Surrogate-model predictions

| Crystal | System | Theory | Result |
|---|---|---|---|
| monoclinic HfO2 | N at an interstitial site immediately neighbouring interstitial Cu | surrogate HSE06 | binding energy evaluated at the conduction band's bottom 0.13 eV |
| SiC | 0 state of N on the Si site paired with a Si vacancy, 4H | ML-predicted r2SCAN | migration barrier 6.57 eV |